Surrogate-model predictions

With ML-predicted HSE06, we obtain for S on O's site next to interstitial Cu in ferroelectric orthorhombic HfO2 (remark: shallow levels aren't counted) a -2/-3 level, VBM-referenced of 5.88 eV.

With ML-estimated HSE06, we obtain for the N_i-Si_i pair in silicon (remark: shallow levels aren't counted) a transition level above valence band (+1/-1) of 1.09 eV.

With ML-estimated HSE06, we obtain for B on the Zr sublattice with interstitial Co as its nearest neighbour in monoclinic ZrO2 (remark: shallow levels aren't counted) a E(-2/-3) − E_VBM of 5.13 eV.

With ML-predicted HSE06, we obtain for a nearest-neighbor pair of sulfur substituting for carbon and a Ru_C substitution in 4H-SiC (remark: shallow levels aren't counted) a transition level above valence band (+3/+2) of 1.23 eV.

Calculations on a complex of one N atom in an interstitial position and La at a site normally held by Al at nearest-neighbour separation in wurtzite AlN in P63mc with surrogate HSE06 (remark: shallow levels aren't counted) yield a +1/0 thermodynamic level (from VBM) of 2 eV.

Calculations on Ca on C's site next to Te on C's site in cubic diamond (C) with ML-estimated HSE06 (remark: shallow levels aren't counted) yield a +1/0 ionization level above the VBM of 2.31 eV.

With surrogate HSE06, we obtain for a complex of the Si_Al substitutional defect and K on the Al sublattice at nearest-neighbour separation in θ-Al2O3 in C2/m (remark: shallow levels aren't counted) a 0/-1 level, VBM-referenced of 1.53 eV.

With ML-predicted HSE06, we obtain for nitrogen substituting for oxygen beside substitutional boron on the zirconium sublattice in zircon, ZrSiO4 (remark: shallow levels aren't counted) a +3/+2 level, VBM-referenced of 1.64 eV.

Calculations on Nb on the Mo sublattice and a single Ga atom replacing Mo side by side in molybdenite (MoS2) in P63/mmc with surrogate HSE06 (remark: shallow levels aren't counted) yield a transition level above valence band (0/-1) of 0.11 eV.

Calculations on a vacant nitrogen site beside cadmium at a boron site in bulk hexagonal BN with estimated HSE06 (remark: shallow levels aren't counted) yield a ε(0/-1) − E_V of 4.29 eV.

With ML-HSE06, we obtain for the Cl_i-K_i complex in monoclinic Ga2O3 (remark: shallow levels aren't counted) a ε(+2/+1) above the valence band maximum of 2.42 eV.

With ML-HSE06, we obtain for Zn on Ga's site next to interstitial Mn in zinc-blende GaAs in F-43m (remark: shallow levels aren't counted) a +1/0 charge-state transition energy above the VBM of 0.7 eV.

Calculations on F on the O sublattice paired with the Cu-on-Y substitution at nearest-neighbour distance in cubic Y2O3 in Ia-3 with surrogate HSE06 (remark: shallow levels aren't counted) yield a +1/0 level relative to the VBM of 1.19 eV.

With ML-estimated HSE06, we obtain for Li on Ti's site next to Mn on Ti's site in rutile TiO2 in P42/mnm (remark: shallow levels aren't counted) a ε(-2/-3) above the valence band maximum of 1.02 eV.

Calculations on Sn on Si's site next to interstitial H in sinoite (Si2N2O) with ML-predicted HSE06 (remark: shallow levels aren't counted) yield a ε(+1/-1) above the valence band maximum of 3.29 eV.

With ML-estimated HSE06, we obtain for As on Si's site next to Hf on Si's site in α-quartz SiO2 (remark: shallow levels aren't counted) a +1/-1 level, VBM-referenced of 4.12 eV.

With ML-estimated HSE06, we obtain for one O atom in an interstitial position and the In monovacancy side by side in CuAu-I ordered InGaAs2 (an ordered alloy) (remark: shallow levels aren't counted) a 0/-1 ionization level above the VBM of 0.16 eV.

With surrogate HSE06, we obtain for the Hf_Si-In_Si complex in β-Si3N4 (remark: shallow levels aren't counted) a -1/-2 level relative to the VBM of 5.13 eV.

Calculations on the F interstitial paired with the Be-on-Ga substitution at nearest-neighbour distance in crystalline InGaZnO4, with Ga and Zn ordered in rows with ML-HSE06 (remark: shallow levels aren't counted) yield a transition level above valence band (0/-1) of 1.27 eV.

Calculations on the first-neighbour pair formed by the V_O defect and substitutional Re on the In site in bixbyite In2O3 with surrogate HSE06 (remark: shallow levels aren't counted) yield a transition level above valence band (+4/+3) of 1.49 eV.

With ML-predicted HSE06, we obtain for a nearest-neighbor pair of Sc on the Mg site and In on the Mg site in rock-salt MgO (remark: shallow levels aren't counted) a transition level above valence band (+1/0) of 5.96 eV.

With surrogate HSE06, we obtain for arsenic in place of one tungsten atom next to a Mo_W substitution in 2H-WSe2 in P63/mmc (remark: shallow levels aren't counted) a location of ε(0/-1) above the valence band edge of 0.31 eV.

Calculations on the 1NN complex of a single Cl interstitial with the Zn_Ga substitutional defect in wurtzite GaN with estimated HSE06 (remark: shallow levels aren't counted) yield a +1/0 charge-state transition energy above the VBM of 0.02 eV.

Calculations on Lu substituting for Si next to Zn in place of one Hf atom in hafnon, HfSiO4 with estimated HSE06 (remark: shallow levels aren't counted) yield a -1/-2 thermodynamic level (from VBM) of 1.76 eV.